# Neural-network predictions for possibly hypothetical materials (not first-principles results)

Compound & Space group & System & Theory & Remark & Result \\
\hline
rhenium & P6_3/mmc, no. 194 & Hf as a dilute alloying solute & ML-DFT-r2SCAN & - & solution energy relative to the elemental solute 0.28 eV \\
(Sm,Nb)Ox-inserted amorphous SiO2/HfO2 at a cation dose of 3.6×10¹⁴ cm⁻² (50% Sm, 50% Nb) & - & - & ML-DFT-r2SCAN & a learned potential made the glass; this method failed a lab check; the HfO2 is largely crystalline & Vth shift -0.255 V \\
Au1 Br1 Dy4 Ta6 & P4/mmm, no. 123 & - & ML-DFT-r2SCAN & - & G 39.1 GPa \\
ordered Mg0.5Cd0.5Se & I-42d, no. 122 & selenium self-interstitial (Se(i)), at the defect's most favorable μ limit & ML-r2SCAN+rVV10 with HSE06 band edges & further charges may be stable & defect formation enthalpy with the Fermi energy at midgap 1.56 eV \\
Ca1 Pd1 Rh1 & Pm, no. 6 & (11-3) slab & an ML model of the study of adsorption in HSE06+D4 (starting from r2SCAN's structures) & - & HSE06+D4 adsorption energy of fluorine -1.94 eV \\
monolayer Bi2Te3 on Bi(01-12) & - & - & ML-r2SCAN+rVV10 with HSE06 band edges & this method failed a lab check & φBn -0.65 eV \\
Cr3Ge on InGaP2(110) & - & - & ML-DFT-r2SCAN & - & interfacial energy σ 1.55 J m-2 \\
body-centered cubic elemental magnesium & - & Pd as a dilute alloying solute & ML-DFT-r2SCAN & - & solution energy relative to the elemental solute -1.33 eV \\
Cr3 V13 & Amm2, no. 38 & - & ML-DFT-r2SCAN & without LO-TO splitting & highest Γ-point phonon frequency 334 cm^-1 \\
1L-BiOI/nickel monoaluminide (110) & - & - & ML-r2SCAN+rVV10 with HSE06 band edges & this method failed a lab check & φBn -0.17 eV \\
Fe5 Ga3 Ge2 & Cmcm, no. 63 & - & ML-r2SCAN, quasi-harmonic to first order & - & r2SCAN-calculated average linear thermal expansivity at T = 300 K 14.3 ×10⁻⁶ K⁻¹ \\
GaAsO3 & R-3 & - & ML-PBE0 & - & static dielectric constant 7.5 \\
Ba14 H49 Rh1 Ru7 Sr2 & Pnma, no. 62 & - & ML-DFT-r2SCAN & without LO-TO splitting & highest Γ-point phonon frequency 1951 cm^-1 \\
Ga6 Hf3 V2 & Pmmn, no. 59 & (010) slab & ML-DFT-r2SCAN & - & vacuum work function 4.42 eV \\
Al1 Be16 C8 In3 N4 & P2_12_12_1, no. 19 & - & ML-r2SCAN and r2SCAN+rVV10 & - & static dielectric constant 18.5 \\
europium digermanide & I4_1/amd, no. 141 & - & ML-DFT-PBEsol & - & electrical resistivity at 300 K 49 μΩ·cm \\
Al1 Cr1 Mg1 S4 & Imma, no. 74 & - & ML-DFT-HSE06 & - & high-frequency dielectric constant 5.85 \\
orthorhombic Cu2SnTe3(010)/rhombohedral nickel(II) sulfide (11-20) interface & - & - & ML-r2SCAN+rVV10 & this method failed a lab check & work per unit area to separate the interface into two free surfaces 0.69 J m-2 \\
Al3 Ge3 Re2 W1 & Pmmn, no. 59 & - & ML-DFT-r2SCAN & - & bulk modulus B0 200 GPa \\
Li3Ho4F15 & Pmma & - & ML-DFT-r2SCAN & - & hole effective mass 10.4 m₀ \\
a-Si2Sc2O7/4H-SiC stack & - & - & ML-r2SCAN with hybrid band edges & a learned potential made the glass; this method failed a lab check & conduction band step from the semiconductor to the insulator 1.79 eV \\
orthorhombic zirconium monosilicide (010) contact to cubic carbon(111), lattice match 4 & - & - & ML-r2SCAN+rVV10 with HSE06 band edges & this method failed a lab check & φBn 4.24 eV \\
a-SiO2/1L-MoTe2 stack & - & - & ML-r2SCAN with hybrid band edges & a learned potential made the glass; this method failed a lab check & conduction band step from the semiconductor to the insulator 2.51 eV \\
amorphous Al51Ni49 oxide & - & - & ML-DFT-r2SCAN & a learned potential made the glass & εs 10.2 \\